Machine-learning estimates, not calculations

## Rh(001)/Ti-terminated Ti3SiC2(0001) (312 MAX structure) stack
surrogate r2SCAN+rVV10 results
remark: this method has passed no lab check, and failed one on pairs that react
W_sep: 6.35 J m⁻²

## NdCd(100) (Pm-3m)/IrGe4(10-10) (P3121) junction
surrogate r2SCAN+rVV10 results
W_sep: 2.91 J m⁻²

## Sc2O2S(0001) (P63/mmc)/TaBO4(100) (I41/amd) junction
surrogate r2SCAN+rVV10 results
W_sep: 1.31 J m⁻²

## Pm-3m NbO(100) on Pm-3m RuAl(100)
surrogate r2SCAN+rVV10 results
W_sep: 7.09 J m⁻²

## IrO2(100) (P42/mnm)/Ta(110) (Im-3m) junction
surrogate r2SCAN+rVV10 results
W_sep: 5.72 J m⁻²

## YCu5(10-10) (P6/mmm)/Nb(110) (Im-3m) junction
surrogate r2SCAN+rVV10 results
W_sep: 3.23 J m⁻²

## Bi(0001)/Si3N4(10−10) (β-silicon nitride structure) stack
surrogate r2SCAN+rVV10 results
remark: this method failed its lab check
W_sep: 0.65 J m⁻²

## Cr5B3(101) (I4/mcm)/Zr3Ge(100) (P42/n) junction
surrogate r2SCAN+rVV10 results
W_sep: 5.08 J m⁻²

## TiSi2(010) (Fddd)/CaCd2Sb2(10-11) (P-3m1) junction
surrogate r2SCAN+rVV10 results
remark: this method failed a lab check: work of separation
W_sep: 1.19 J m⁻²

## InTe(100) (Fm-3m)/PtGe2(101) (Pnnm) junction
surrogate r2SCAN+rVV10 results
W_sep: 1.43 J m⁻²

## P63/mmc VP(10-10) on Immm Na2PtO2(010)
surrogate r2SCAN+rVV10 results
remark: this method failed a lab check: work of separation
W_sep: 0.97 J m⁻²

## PaIr3(111) (Pm-3m)/Pd2Ge(11-21) (P-62m) junction
surrogate r2SCAN+rVV10 results
W_sep: 3.42 J m⁻²

## Ir3Si(101) (I4/mcm)/BeO(0001)A (P63mc) junction
surrogate r2SCAN+rVV10 results
remark: this method failed a lab check: work of separation
W_sep: 2.02 J m⁻²

## Ru7B3(10-10) (P63mc)/K3Sb(10-11) (P63/mmc) junction
surrogate r2SCAN+rVV10 results
remark: this method failed a lab check: work of separation
W_sep: 1.41 J m⁻²

## I41/amd Mo2N(001) on Pnnm NiSb2(101)
surrogate r2SCAN+rVV10 results
W_sep: 1.89 J m⁻²

## Ta(110) (Im-3m)/MoB(001) (I41/amd) junction
surrogate r2SCAN+rVV10 results
W_sep: 5.49 J m⁻²

## Pm-3m ScPd3(111) on P63/mmc Ru(0001)
surrogate r2SCAN+rVV10 results
W_sep: 3.99 J m⁻²

## Hf5Si3(10-10) (P63/mcm)/Ca3WO6(010) (P21/c) junction
surrogate r2SCAN+rVV10 results
remark: this method failed a lab check: work of separation
W_sep: 2.88 J m⁻²

## PbO(100) (Pbcm)/Si2N2O(100) (Cmc21) junction
surrogate r2SCAN+rVV10 results
W_sep: 0.72 J m⁻²

## CuAu(101)/Nb2O5(100) (B-type pentoxide structure) stack
surrogate r2SCAN+rVV10 results
remark: this method failed a lab check: a work of adhesion's change between two substrates
W_sep: 0.89 J m⁻²

## Ni3Se2(10-11) (R32)/FeNi3(111) (Pm-3m) junction
surrogate r2SCAN+rVV10 results
W_sep: 2.45 J m⁻²

## CuMnAs(001) (P4/nmm)/CoPt(100) (P4/mmm) junction
surrogate r2SCAN+rVV10 results
W_sep: 3.74 J m⁻²

## BaSnO3(110) (Pm-3m)/BaTe(100) (Fm-3m) junction
surrogate r2SCAN+rVV10 results
W_sep: 0.79 J m⁻²

## BaAgP(0001) (P63/mmc)/ZnGeO3(0001) (R-3) junction
surrogate r2SCAN+rVV10 results
W_sep: 1.04 J m⁻²

## TaN(10-10) (P-62m)/HfSi(210) (Pnma) junction
surrogate r2SCAN+rVV10 results
W_sep: 3.43 J m⁻²

## MoP(0001) (P-6m2)/Hf(0001) (P63/mmc) junction
surrogate r2SCAN+rVV10 results
W_sep: 5.74 J m⁻²

## ZnIn2Se4(100) (I-4)/InP(100) (F-43m) junction
surrogate r2SCAN+rVV10 results
W_sep: 1.77 J m⁻²

## Nb2AlC(0001) (P63/mmc)/YbPd(111) (Pm-3m) junction
surrogate r2SCAN+rVV10 results
W_sep: 3.58 J m⁻²

## P4132 Nb3Al2C(110) on P2/c ZnWO4(010)
surrogate r2SCAN+rVV10 results
remark: this method failed a lab check: work of separation
W_sep: 1.75 J m⁻²

## Pt2Si(101) (I4/mmm)/Pt2B(10-10) (P63/mmc) junction
surrogate r2SCAN+rVV10 results
W_sep: 2.87 J m⁻²

## SrMg(111) (Pm-3m)/La(0001) (P63/mmc) junction
surrogate r2SCAN+rVV10 results
W_sep: 1.45 J m⁻²

## TaSb2(001) (C2/m)/Bi2MoO6(110) (Pca21) junction
surrogate r2SCAN+rVV10 results
remark: this method failed a lab check: work of separation
W_sep: 1.91 J m⁻²